Estimates, from a fitted model

Table. ML-estimated Debye temperature θ_D [K].
Nd5SiTe6CuSe7: 208
TiSn2Pt: 249
MgRh5Ge: 329
Rh0.2Pt0.8Cu7: 322